Machine-learning estimates for known or invented materials (not simulated directly)

Calculations on amorphous Hf0.6La0.4O1.1N0.47 on GaN with ML-r2SCAN with hybrid band edges (remark: a learned potential made the glass; this method failed a lab check) yield a conduction-band offset ΔEc (Hf₀.₆La₀.₄O₁.₁N₀.₄₇ relative to GaN) of 1.26 eV.
Calculations on a-GaScO₃ deposited on gallium nitride with ML-r2SCAN with hybrid band edges (remark: a learned potential made the glass; this method failed a lab check) yield a conduction-band offset ΔEc (GaScO₃ relative to GaN) of 1.18 eV.
Calculations on a-Y₀.₈Sr₀.₂O₁.₂N₀.₁₃ deposited on silicon with ML-r2SCAN with hybrid band edges (remark: a learned potential made the glass; this method failed a lab check) yield a conduction-band offset ΔEc (Y₀.₈Sr₀.₂O₁.₂N₀.₁₃ relative to Si) of 1.28 eV.
Calculations on a-Nb₀.₈Hf₀.₂O₂.₄ deposited on 1L tungsten diselenide with ML-r2SCAN with hybrid band edges (remark: a learned potential made the glass; this method failed a lab check) yield a conduction-band offset ΔEc (Nb₀.₈Hf₀.₂O₂.₄ relative to WSe₂) of -0.29 eV.
With ML-r2SCAN with hybrid band edges, we obtain for a-Er₂Zr₂O₇ deposited on 1L tungsten disulfide (remark: a learned potential made the glass; this method failed a lab check; 4f levels left out) a conduction-band offset ΔEc (Er₂Zr₂O₇ relative to WS₂) of 2.46 eV.
Calculations on a-Sc₀.₆B₀.₄O₁.₅ deposited on 4H-SiC with ML-r2SCAN with hybrid band edges (remark: a learned potential made the glass; this method failed a lab check) yield a conduction-band offset ΔEc (Sc₀.₆B₀.₄O₁.₅ relative to 4H-SiC) of 1.34 eV.
Calculations on amorphous Mg0.8Ti0.2O1.03N0.11 on Ge with ML-r2SCAN with hybrid band edges (remark: a learned potential made the glass; this method failed a lab check) yield a conduction-band offset ΔEc (Mg₀.₈Ti₀.₂O₁.₀₃N₀.₁₁ relative to Ge) of 2.29 eV.
Calculations on a-Al₂Mg₂O₅ deposited on gallium arsenide with ML-r2SCAN with hybrid band edges (remark: a learned potential made the glass; this method failed a lab check) yield a conduction-band offset ΔEc (Al₂Mg₂O₅ relative to GaAs) of 1.92 eV.
Calculations on amorphous Sc0.9Si0.1N1.03 on 4H-SiC with ML-r2SCAN with hybrid band edges (remark: a learned potential made the glass; this method failed a lab check) yield a conduction-band offset ΔEc (Sc₀.₉Si₀.₁N₁.₀₃ relative to 4H-SiC) of -0.31 eV.
Calculations on amorphous Sc0.8Si0.2O1.16N0.29 on InGaAs2 with ML-r2SCAN with hybrid band edges (remark: a learned potential made the glass; this method failed a lab check) yield a conduction-band offset ΔEc (Sc₀.₈Si₀.₂O₁.₁₆N₀.₂₉ relative to InGaAs₂) of 2.75 eV.
Calculations on a-BeO deposited on germanium with ML-r2SCAN with hybrid band edges (remark: a learned potential made the glass; this method failed a lab check) yield a conduction-band offset ΔEc (BeO relative to Ge) of 4.18 eV.
With ML-r2SCAN with hybrid band edges, we obtain for a-Al₀.₈La₀.₂O₁.₅ deposited on 1L molybdenum ditelluride (remark: a learned potential made the glass; this method failed a lab check) a conduction-band offset ΔEc (Al₀.₈La₀.₂O₁.₅ relative to MoTe₂) of 2.08 eV.